ML-r2SCAN gives the crystalline V/a-HfSiO$_{4}$ interface (remark: a learned potential made the glass; this method failed a lab check) an eWF of 4.06 eV. ML-r2SCAN predicts that the crystalline W$_{3}$AlN$_{4}$/a-HfO$_{2}$ interface (remark: a learned potential made the glass; this method failed a lab check) has an eWF of 4.20 eV. ML-r2SCAN gives Ba3Ca on amorphous Al2O3 (remark: a learned potential made the glass; this method failed a lab check) an eWF of 3.27 eV. ML-r2SCAN predicts that the Ag$_{3}$Hf/a-HfO$_{2}$ interface, interfacial oxygen 4.5 nm⁻² (remark: a learned potential made the glass; this method failed a lab check) has an eWF of 4.16 eV. ML-r2SCAN predicts that the crystalline IrNi/a-ZrO$_{2}$ interface (remark: a learned potential made the glass; this method failed a lab check) has an eWF of 4.80 eV. ML-r2SCAN gives the IrSn/a-SiO$_{2}$ interface (remark: a learned potential made the glass; this method failed a lab check) an eWF of 4.27 eV. ML-r2SCAN predicts that the Ta$_{3}$Ru/a-SiO$_{2}$ interface (remark: a learned potential made the glass; this method failed a lab check) has an eWF of 4.05 eV. ML-r2SCAN predicts that crystalline V3MoC4 on amorphous Al2O3 with 2 O/nm² between them (remark: a learned potential made the glass; this method failed a lab check) has an eWF of 4.86 eV.